Predictions of a model fitted to DFT for possibly hypothetical materials (not simulated directly)

1. rhombohedral nickel subsulfide (01-12)/tetragonal CdZnTe2(112) [zincblende (110)] interface: ML-r2SCAN+rVV10 with HSE06 band edges (remark: this method failed a lab check) Schottky barrier to the conduction band 0.83 eV
2. RbHf2Cl9 [P2/c]: ML-r2SCAN+rVV10 (remark: without LO-TO splitting) highest optical phonon frequency at Γ 364 1/cm
3. La2Ni2C13 [P-62m]: ML-r2SCAN+rVV10, quasi-harmonic to first order mean linear thermal expansion coefficient at room temperature from r2SCAN 6.8 ppm/°C
4. rhombohedral strontium cyanamide (01-12) with an orthorhombic strontium hafnate (001) overlayer: ML-r2SCAN+rVV10 with HSE06 band edges band offset VBM(SrHfO3) − VBM(SrCN2) -1.03 eV
5. a-Al0.41Si0.36Ca0.23O1.237N0.218: ML-r2SCAN with HSE06's shift (remark: a learned potential made the glass; this method failed a lab check) predicted Tauc gap 5.52 eV
6. interface of GaSb0.625As0.375 with Al0.0625Ga0.9375As0.5Sb0.5, strained to InP (001): ML-HSE06+SOC (remark: this method failed a lab check) band offset VBM(GaAs0.375Sb0.625) − VBM(Al0.0625Ga0.9375As0.5Sb0.5) 0.16 eV
7. Ti0.5Ta0.5O1.93N0.21/gallium nitride interface: ML-r2SCAN with hybrid band edges (remark: a learned potential made the glass; this method failed a lab check) conduction-band offset ΔE_c (Ti0.5Ta0.5O1.93N0.21 minus GaN) 0.70 eV
8. β-titanium, isolated Mo solute atom: ML-DFT-r2SCAN heat of solution ΔH_sol from the pure element 0.28 eV
9. Pnma NaMgF3(010) on Pm-3m TiRu(110): ML-r2SCAN+rVV10 (remark: this method failed a lab check) work of separation per unit area 1.17 J/m^2
10. osmium(0001) on top of osmium dioxide (110): ML-r2SCAN+rVV10 (remark: this method failed a lab check) interface separation energy 2.56 J/m^2
11. GaAs0.75P0.25/Cd0.75Mg0.25Se0.9375Te0.0625 on GaAs(001): ML-HSE06+SOC (remark: this method failed a lab check) band offset VBM(GaAs0.75P0.25) − VBM(Cd0.75Mg0.25Se0.9375Te0.0625) 0.60 eV
12. BrCsF7H [No. 2], neutral Cs vacancy, in the cesium-rich limit: ML-DFT-r2SCAN formation enthalpy 7.21 eV
13. Nb7O19Y [No. 150]: ML-r2SCANh static dielectric constant κ 68
14. ZrSnCl6 [P4332]: ML-r2SCAN+rVV10 elastic shear modulus 7.4 GPa
15. Ba2Ga4Ge3Si [P-4m2]: ML-DFT-HSE06 predicted bandgap energy 0.00 eV
16. Cu9As2P4O24 [P-1]: ML-DFT-r2SCAN electronic part of the relative permittivity (ε_el) 4.00